Properties predicted by machine learning for possibly hypothetical materials (not calculations):

crystal	space group	case	method	remark	ionization potential (IP) [eV]
TbN	Fm-3m	(100) surface, from the bulk band edges	ML-HSE06	4f levels left out	3.70